Approximate values from a learned model (not simulated directly):

Q: What does ML-r²SCAN give for Rh₆MoSc (space group Pmm2)?
A: The C44 is 109 GPa.

Task: estimate the ML-r²SCAN result for In₃Sc₇ (space group Immm).
Answer: C44 43 GPa

Task: estimate the ML-r²SCAN+rVV10 result for C7H8O2S (space group P-1).
Answer: C44 8 GPa

Task: estimate the ML-r²SCAN+rVV10 result for C₈H₈HoNO₉ (space group P1̄).
Answer: C44 15 GPa

Task: estimate the ML-r²SCAN result for KTlTa2O6 (space group Fm-3m).
Answer: C44 102 GPa

Q: What does ML-r²SCAN give for Al₂MgSc₃ (space group P4/mmm)?
A: The C44 is 82 GPa.

Q: What does ML-r²SCAN give for MgGeN2 (space group I-42d)?
A: The C44 is 136 GPa.

Q: What does ML-r²SCAN give for ordered Na₀.₅Li₀.₅LuF₄ (space group P1̄)?
A: The C44 is 38 GPa.

Q: What does ML-r²SCAN give for Zn₆Mn₅Hf (space group Cmmm)?
A: The C44 is 84 GPa.

Q: What does ML-r²SCAN give for ErAgGa (space group P-62m)?
A: The C44 is 64 GPa.

Q: What does ML-r²SCAN give for PdHg₂V₃N₄O₁₂ (space group P2₁/c)?
A: The C44 is 14 GPa.

Task: estimate the ML-r²SCAN result for Mo₂Ni₃V₄Al₄Hf₂ (space group P6₃/mmc).
Answer: C44 87 GPa